Estimates, from a fitted model

Columns: ML-estimated Debye temperature [kelvin]; ML-estimated volume per atom [Å^3]
LiHoSn is 286 22.7
La$_{3}$Sn$_{5}$ is 219 28.9
Hg$_{2}$WAu is 173 18.29
SeTi$_{3}$ (space group #221) is 343 16.45
La$_{11}$Al$_{9}$Ni$_{4}$ is 239 24.9
MgSnPd$_{2}$ (space group #225) is 248 16.37
Sc5Sn4 is 303 23.2
Mg$_{0.99}$Li$_{0.01}$ is 399 23.4
Ce$_{2}$Pr$_{2}$Ni$_{5}$MoC$_{5}$ is 340 14.38
Ar0.96S0.04 is 113 36.0
PdIr3 is 381 14.19
iron monoantimonide is 315 17.70
Sb$_{2}$Rh$_{3}$O$_{2}$ is 297 14.95
Se$_{2}$Mo$_{3}$As$_{3}$ is 319 18.01
Fe$_{3}$Co$_{2}$Ge$_{2}$Cl$_{3}$O$_{10}$ is 357 14.49
FeZr2As2 is 380 17.40
Rh$_{3}$As$_{2}$S$_{10}$ (space group #2) is 286 19.47
La$_{5}$PrAs$_{12}$Ru$_{6}$ is 286 20.3
Ti$_{0.6}$Ni$_{2}$Si$_{2.4}$ is 526 12.40
Br$_{2}$CIr$_{2}$La is 187 21.9
BaPr$_{2}$Se$_{4}$ is 219 28.6
rhodium mononitride is 457 10.16
Ga$_{0.8}$Co$_{5.52}$Pt$_{0.8}$W$_{0.88}$ is 400 12.05
BaPdP is 240 24.0
Sr2MnFe2As2O2 is 273 16.99
AlSb$_{4}$S$_{5}$Cl$_{5}$ is 193 25.8
Nb$_{5}$Cu is 305 17.07
Y$_{4}$SnTe$_{7}$As$_{4}$Se$_{6}$ is 195 27.9
Ir$_{0.9}$Bi$_{0.7896}$Sb$_{0.0504}$Se is 254 20.7
B$_{0.3}$Nb$_{0.7}$ is 561 14.00
La$_{3}$N$_{3}$Ni$_{2}$Si$_{2}$ is 341 16.35
Sb$_{0.99}$As$_{0.01}$ is 208 30.3